# Values estimated by a neural network for known or invented materials

ML-r2SCAN + spin-orbit coupling predicts that YPd2F11 (I4/mcm) has a valence spin splitting coefficient α of 0.000 eV Å.

ML-r2SCAN gives LaHfRh2 (P4/mmm, tetragonal) an interband ε2 (3 eV) of 13.

ML-r2SCAN+U gives SrGe4O9 (P321, trigonal) a Young's modulus of 111 GPa.

ML-HSE06 gives C on O's site in Ra5Ti2O9 (P321) (remark: further charges may be stable) a transition level below conduction band (0/-1) of 1.9 eV.